# Values estimated by a neural network for possibly hypothetical materials (not calculations)

Compound	Functional	Remark	Estimated Tauc band gap [eV]
amorphous Si0.53Al0.47O0.976N0.526	ML-r²SCAN with HSE06's shift	a learned potential made the glass; this method failed a lab check	5.33
amorphous (SrO)0.595(BaO)0.328(SiO2)0.051(La2O3)0.026	ML-r²SCAN with HSE06's shift	a learned potential made the glass; this method failed a lab check	3.73
amorphous (MgO)0.717(BaO)0.196(K2O)0.087	ML-r²SCAN with HSE06's shift	a learned potential made the glass; this method failed a lab check	4.06
amorphous (B2O3)0.389(SrO)0.611	ML-r²SCAN with HSE06's shift	a learned potential made the glass; this method failed a lab check	6.10
amorphous (La2O3)0.492(PbO)0.438(Ta2O5)0.07	ML-r²SCAN with HSE06's shift	a learned potential made the glass; this method failed a lab check	3.19
amorphous As5Sb54P15Se26 (at.%)	ML-r²SCAN with HSE06's shift	a learned potential made the glass; this method failed a lab check	0.37
amorphous Ge37As14Se49 (at.%)	ML-r²SCAN with HSE06's shift	a learned potential made the glass; this method failed a lab check	1.09
amorphous In46Ge48Te6 (at.%)	ML-r²SCAN with HSE06's shift	a learned potential made the glass; this method failed a lab check	0.27